# Approximate values from a learned model for possibly hypothetical materials (not calculations)

Q: What does ML-DFT (r2SCAN) give for a (001) slab of Re₈RuOs in Amm2?
A: The work function is 4.89 eV.

Task: estimate the ML-DFT (r2SCAN) result for a (101) slab of HfGeCuAl₄ in Cmcm.
Answer: work function 4.29 eV

Task: estimate the ML-DFT (r2SCAN) result for a (011̄2) slab of Co₃In₂Si in P3̄m1.
Answer: work function 4.52 eV

Q: What does ML-DFT (r2SCAN) give for a (112) slab of Ba₂PdZn₄Si₃ in P4̄m2?
A: The work function is 3.34 eV.

Task: estimate the ML-DFT (r2SCAN) result for a (100) slab of ZnAu₂Sn₂ in Pmmn.
Answer: work function 4.46 eV

Task: estimate the ML-DFT (r2SCAN) result for a (211) slab of TaCu₃ in Fm3̄m.
Answer: work function 4.44 eV

Q: What does ML-DFT (PBEsol) give for a (202̄1) slab of W₂Mo₂C₃ in P6₃/mmc?
A: The work function is 4.84 eV.

Task: estimate the ML-r²SCAN+rVV10 result for a (0001) slab of TiPt₃Sb₅ in P6₃/mmc.
Answer: work function 4.52 eV

Task: estimate the ML-DFT (r2SCAN) result for a (021̄) slab of Pd₄Cu₅Si in P1̄.
Answer: work function 4.87 eV

Task: estimate the ML-DFT (r2SCAN) result for the (001) surface of HfTiFe2Sn2Rh2 in Pmma.
Answer: work function 4.38 eV

Task: estimate the ML-DFT (PBEsol) result for a (100) slab of Y₅Zr₆NbCr₁₂ in P2₁/c.
Answer: work function 3.27 eV

Task: estimate the ML-DFT (r2SCAN) result for a (010) slab of MgFeGa in Pbcm.
Answer: work function 4.00 eV